Learned estimates of DFT results for real and hypothetical materials.

trigonal ordered CsCeSe0.5S1.5 in P3m1, No. 156 was studied in ML-r2SCAN+rVV10, where its effective mass of holes equals 46 m₀.
tetragonal ordered Rb2Mg0.5Cd0.5SnTe4 in I-42m, No. 121 was studied in ML-DFT-r2SCAN, where its predicted band-gap energy equals 1.29 eV.
crystalline RuTa/HfSiO4 was studied in ML-DFT-r2SCAN (remark: a learned potential made the glass; this method failed a lab check), where its effective work function equals 4.36 eV.
Within ML-DFT-r2SCAN, Ba5SnLa3 in P63/mcm is found to have an elastic shear modulus of 9.5 GPa.
C16H14S4 in P21/c was studied in ML-DFT-r2SCAN, where its high-frequency dielectric constant ε∞ equals 3.54.
Within ML-DFT-r2SCAN, Bi2CdSnO6 in P21/c is found to have an E_form of -1.43 eV atom⁻¹.
Within ML-DFT-r2SCAN, Cd2Si2SbAs3 in P1 is found to have a static dielectric constant κ of 14.6.
Rh (100)/monolayer WSe2 was studied in ML-r2SCAN+rVV10 with HSE06 band edges (remark: this method failed a lab check), where its φBn equals 0.96 eV.
Within ML-HSE06 + spin-orbit coupling, the GaAs1−xPx (x = 0.125)/GaAs1−xSbx (x = 0.1875) heterojunction grown on Si0.25Ge0.75(001) (remark: this method failed a lab check) is found to have a conduction band step from GaAs0.875P0.125 to GaAs0.8125Sb0.1875 of -0.08 eV.
Within ML-DFT-r2SCAN, a (110) slab of tetragonal Fe8Pt in I4/mmm, No. 139 is found to have a surface formation energy of 2.34 J/m^2.
cubic Ti3Au4Pt4 in I-43m, No. 217 was studied in ML-DFT-r2SCAN, where its E_form equals -0.60 eV atom⁻¹.
Ge on Mg's site in CuMg2GaSe4 in I-42m was studied in ML-DD-RSH-CAM (remark: further charges may be stable), where its charge-state transition level (+/0) referenced to the VBM equals 1.78 eV.
Sr3Al2O6 in R3 was studied in ML-optB86b-vdW, where its predicted band-gap energy equals 3.37 eV.
The (01-12) surface of Cs3NaSi6P2Pt3 in R-3 was studied in ML-DFT-PBEsol, where its surface formation energy equals 0.48 J/m^2.
Within ML-r2SCAN+rVV10 with HSE06 band edges, a film of Ac (100) [Fm-3m] on RbDyS2 (10-11) [R-3m] (remark: this method failed a lab check; 4f levels left out) is found to have a φBn of 0.15 eV.
Within ML-DFT-r2SCAN, hexagonal Na3La9O3(YO3)8 in P-62m, No. 189 is found to have an electronic contribution to the dielectric constant from r2SCAN of 3.91.
amorphous Si0.58Al0.22Zr0.15B0.05O1.865 was studied in ML-DFT-r2SCAN (remark: a learned potential made the glass), where its static relative permittivity εr equals 5.93.
Sc4C3 (100) [I-43d]/Si (100) [Fd-3m], coincidence cell 2 was studied in ML-r2SCAN+rVV10 with HSE06 band edges, where its valence band step from Si to Sc4C3 equals 0.67 eV.
Pt3Sn (111) on a rock salt-type CaO (110) substrate was studied in ML-r2SCAN+rVV10 with HSE06 band edges, where its φBn equals 2.53 eV.
The (010) surface of Sc2SiSe5 in Imm2 was studied in ML-r2SCAN+rVV10, where its surface formation energy equals 0.37 J/m^2.
Within ML-r2SCAN+rVV10, the (102) surface of KCu3WS4 in P2 (from the bulk band edges) is found to have an ionisation energy of 4.36 eV.
Na3Cr2P3S12 in P21/c (temperature: 300) was studied in ML-DFT-r2SCAN, where its isotope-pure κph at T = 300 K, averaged over directions (BTE, r2SCAN) equals 0.65 W m-1 K-1.
Within ML-DFT-r2SCAN, Th3P4-type Th3As4 (remark: without LO-TO splitting) is found to have a highest-frequency Γ mode without LO–TO splitting of 186 1/cm.
triclinic Cr4O7 in P-1, No. 2 was studied in ML-r2SCAN+U, where its elastic shear modulus equals 113 GPa.
amorphous Ga0.64Ta0.36OxNy (N/(N+O) = 0.62) was studied in ML-DFT-r2SCAN (remark: a learned potential made the glass), where its static relative permittivity εr equals 17.5.
Within ML-HSE06 + spin-orbit coupling, the AlxGa1−xAs (x = 0.875)/GaAs1−xPx (x = 0.25) heterojunction grown on GaAs(001) (remark: this method failed a lab check) is found to have a valence band step from GaAs0.75P0.25 to Al0.875Ga0.125As of -0.44 eV.
a film of SrRuO3 (010) [Pnma] on TaVO5 (010) [Pnma] was studied in ML-r2SCAN+rVV10 with HSE06 band edges (remark: this method failed a lab check), where its φBn equals 0.29 eV.
I4/mcm TiSb2(110) on I4/mmm NbGa3(112) was studied in ML-r2SCAN+rVV10 (remark: this method failed a lab check), where its separation work equals 2.17 J/m^2.
Within ML-DFT-r2SCAN, Ce4Np3Ge2O12 in Immm is found to have a predicted band-gap energy of 0.00 eV.
Within ML-HSE06 + spin-orbit coupling, the AlSb/AlAs1−xSbx (x = 0.8125) heterojunction grown on InAs(001) (remark: this method failed a lab check) is found to have a valence band step from AlAs0.1875Sb0.8125 to AlSb of 0.12 eV.
Within ML-r2SCAN+rVV10, amorphous In0.55Sn0.27Ga0.11Al0.07O1.635 (remark: a learned potential made the glass) is found to have a formation energy relative to the pure elements of -1.89 eV atom⁻¹.
a Ru2Si/GaSb (110) stack was studied in ML-DFT-r2SCAN, where its interfacial energy σ equals 0.87 J/m^2.